Estimates for ideal, clean interfaces

hexagonal Pd2Si (0001) deposited on monoclinic LuNbO4 (22-1)
functional: surrogate r2SCAN+rVV10
remark: this method failed a lab check: work of separation
work of separation: 1.03 J/m²

Fm-3m ScSe(100) on I4/mcm Cr5B3(001)
functional: surrogate r2SCAN+rVV10
work of separation: 2.85 J/m²

Pm-3m FeCo(110) on P42/mnm GeO2(101)
functional: surrogate r2SCAN+rVV10
remark: this method failed a lab check: work of separation
work of separation: 2.34 J/m²

Cmcm TiSi2(010) on P-43m Cu3VS4(100)
functional: surrogate r2SCAN+rVV10
remark: this method failed a lab check: work of separation
work of separation: 1.55 J/m²